{"formula": "PtWTe4", "sg": "#31", "xc": "ML-r2SCAN+rVV10", "formation energy [eV atom⁻¹]": -0.20}